Machine-learning estimates, not calculations

Formula & Symmetry & System & Theory & Result \\
\hline
monoclinic HfO2 & P21/c, monoclinic & defect pair of interstitial fluorine and phosphorus on the hafnium site & estimated HSE & binding energy of the complex for neutral pair from neutral constituents (energy released on pairing) 3.86 eV \\
α-Al2O3 & R-3c & Mg on Al's site next to interstitial Mn & ML-HSE & binding energy of the complex for (Mg_Al-Mn_i)••• from Mg_Al′ + Mn_i•••• (energy released on pairing) 2.17 eV \\